Estimated by a model fitted to DFT

film of V (110) on Mo2B (101) by surrogate r²SCAN+rVV10 (remark: this method has passed no lab check, and failed one on pairs that react) → work of separation 5.2 J/m^2
cubic YIr2 (111) deposited on hexagonal Ti (0001) by surrogate r²SCAN+rVV10 → work of separation 4.3 J/m^2
Pm-3m Ni3Ge(100) on Pm-3m HfRu(110) by surrogate r²SCAN+rVV10 → work of separation 5 J/m^2
zinc-blende AlSb (110) deposited on orthorhombic OsAs2 (010) by surrogate r²SCAN+rVV10 → work of separation 1.1 J/m^2
orthorhombic PtSi (100) deposited on antifluorite Rh2P (110) by surrogate r²SCAN+rVV10 → work of separation 2.9 J/m^2
tetragonal Mo3B2 (110) deposited on fcc Cu (110) by surrogate r²SCAN+rVV10 → work of separation 4 J/m^2
P63/mmc Nd(0001) on P42/mnm CrO2(100) by surrogate r²SCAN+rVV10 → work of separation 3.7 J/m^2
hexagonal Ho (0001) deposited on rhombohedral RbErS2 (10-14) by surrogate r²SCAN+rVV10 (remark: this method failed a lab check: work of separation) → work of separation 1.3 J/m^2
cubic ZnGa2O4 (100) deposited on cubic Ba2MgWO6 (100) by surrogate r²SCAN+rVV10 → work of separation 1.8 J/m^2
fcc Pt (110) deposited on monoclinic Ga2Se3 (010) by surrogate r²SCAN+rVV10 (remark: this method failed a lab check: work of separation) → work of separation 2.2 J/m^2
A15 Nb3Au (111) deposited on rhombohedral YOF (0001) by surrogate r²SCAN+rVV10 (remark: this method failed a lab check: work of separation) → work of separation 1 J/m^2
tetragonal Fe2B (001) deposited on C15 YNi2 (100) by surrogate r²SCAN+rVV10 → work of separation 4.4 J/m^2
orthorhombic SrNbO3 (101) deposited on cubic ZrRh3 (100) by surrogate r²SCAN+rVV10 → work of separation 3.4 J/m^2
Cmcm VB(001) on Fm-3m NbN(100) by surrogate r²SCAN+rVV10 → work of separation 3.6 J/m^2
fcc Ni (110) deposited on TiSi2-type RuAl2 (111) by surrogate r²SCAN+rVV10 (remark: this method failed a lab check: work of separation) → work of separation 3.8 J/m^2
Pm-3m VRh3(111) on P63/mmc Ti3SiC2(0001) by surrogate r²SCAN+rVV10 → work of separation 5.2 J/m^2